Values estimated by a neural network for known or invented materials:

Q: What does ML-r²SCAN with HSE06 band edges give for YGa on top of InP (110) (remark: this method failed a lab check)?
A: The ΦBn is 0.13 eV.

Q: What does ML-r²SCAN with HSE06 band edges give for FeNi on top of Si (110) (remark: this method failed a lab check)?
A: The ΦBn is 0.54 eV.